Read every value below as a machine-learned estimate of what the stated method would give, not as a calculation or measurement. Some random noise has been added.

Question: For an overlayer of NiAl(110) on Y-ended YB₂(112̄1) (aluminium diboride type) with 9.1 atoms of nitrogen per square nanometre at the buried interface (remark: not checked against measurements), what is the relaxed adhesion energy (work per area to split the interface, minimized over which surface keeps the impurity) in ML-DFT (r2SCAN)? Answer: 0.7 J m⁻².
For a pair made of Zr in an interstitial position and Zn in an interstitial position (Zr$_\text{i}$–Zn$_\text{i}$) in cubic carbon (C) (Fd-3m), the ML-hybrid DFT (HSE06) binding energy (positive if they attract) (between neutral defects) is about 5.0 eV.
The ML-hybrid DFT (HSE06) functional places the binding energy of the complex (neutral pair from neutral constituents, positive means attraction) for the (F_O–F_O) defect complex in ceria (CeO2) at about 0.2 eV.
Property: relaxed adhesion energy (work per area to split the interface, minimized over which surface keeps the impurity); system: a layer of Fe(110) on a substrate of Pt-ended PtCoO₂(0001) (delafossite type) with boron at a dose of 8.8e14 cm^-2 sandwiched between them (remark: not checked against measurements); ML-DFT (r2SCAN) value: 4.7 J m⁻².
The value we adopt for the ML-DFT (r2SCAN) segregation energy (energy change on moving the dopant from inside the semiconductor to its most stable interface site) of a single bismuth atom replacing Si located at the Si(110)/TaIr₃ (relaxed from COD 1538001) boundary (remark: an idealized interface) is -1.8 eV.
Estimated segregation energy for a single beryllium atom replacing Si at the junction of YSi and SiGe(110) (remark: an idealized interface) (ML-DFT (r2SCAN)): -0.7 eV.
According to ML-DFT (r2SCAN), the relaxed separation work (lower of the values for leaving the impurity on the film or on the substrate) for Ag(001) in contact with Ru-ended RuSi(111) (caesium chloride type) across an interface containing boron at an areal density of 10.2 nm^-2 (remark: not checked against measurements) equals 1.87 J m⁻².
The table lists the ML-hybrid DFT (HSE06) Eb (neutral defects, > 0 is attractive) for interstitial C next to interstitial Na in wurtzite BeO (P63mc) as about 5.0 eV.
The ML-DFT (r2SCAN) functional places the work of adhesion (energy per area to part the interface into relaxed surfaces, leaving the impurity where the energy is lower) for the Sb(0001)/NiSi(011) (MnP type) interface after the addition of silicon at 12.1 atoms per nm² (remark: not checked against measurements) at about 0.3 J m⁻².
The interstitial trapping energy (energy before capture minus energy after, neutral charge states throughout) for a single fluorine interstitial attached to a vacant site bordered by one Te in substitutional positions in α-germanium, according to ML-hybrid DFT (HSE06), is 1.8 eV.
The ML-DFT (r2SCAN) dopant segregation energy for interstitial carbon where Pb meets Si(100) (remark: an idealized interface) is -1.42 eV.
